Properties predicted by machine learning for possibly hypothetical materials (not simulated directly):

With ML-HSE06, we obtain for P_Si in orthorhombic ZnAg₂SiS₄ in Pmn2₁ (remark: further charges may be stable) a charge-state transition level (0/1-) referenced to the VBM of 1.89 eV.
With ML-r2SCAN with HSE06 band edges, we obtain for Ge_P in monoclinic ZnMg₂P₂ in P2₁/m (remark: further charges may be stable) a charge-state transition level (0/1-) referenced to the VBM of 0.27 eV.
Calculations on Al on Ge's site in Ge2ON2 in Cmc21 with ML-DD-RSH-CAM (remark: further charges may be stable) yield a charge-state transition level (0/1-) referenced to the VBM of 2.05 eV.
Calculations on Ag on Ba's site in AgBa2GaO4 in I-42m with ML-HSE06 (remark: further charges may be stable) yield a charge-state transition level (0/1-) referenced to the VBM of 0.52 eV.